Values estimated by a neural network for known or invented materials (not first-principles results):

ML-r2SCAN+rVV10 gives bilayer GeSb2Te4 (remark: this method failed a lab check) a work of separation of 0.328 J/m².
ML-r2SCAN gives CdScAsSe (I212121) an electronic permittivity by r2SCAN of 7.82.
ML-HSE06 predicts that amorphous Si48Al45Sc7 oxide (remark: a learned potential made the glass) has a predicted gap with tail states of 5.65 eV.
ML-r2SCAN, quasi-harmonic to first order predicts that Sc4AlSnN2 (P-6m2) has a mean linear thermal expansion at 300 K by r2SCAN of 9.5 10⁻⁶/K.
ML-HSE06 gives a monoclinic Al$_{2}$SiO$_{5}$(10$\bar{3}$) slab (Pm, monoclinic) (from the bulk band edges) an ionization potential of 9.30 eV.
ML-r2SCAN predicts that a trigonal Pt$_{4}$HgB$_{2}$(0001) slab (P$\bar{3}$m1, trigonal) has a work function of 4.94 eV.
ML-PBEsol gives an orthorhombic Mg$_{6}$SbTe$_{4}$(130) slab (Cmcm, orthorhombic) a work function of 3.50 eV.
an ML model of the study of a defect (r2SCAN, against HSE06's band edges, with one trapped carrier's self-interaction removed) predicts that a Ga interstitial defect (Ga$_\text{i}$) in cubic Sc$_{2}$Si$_{2}$O$_{7}$ (Fd$\bar{3}$m, cubic) (remark: further charges may be stable) has a defect's formation energy in mid-gap, under the growth that favours it of 4.93 eV.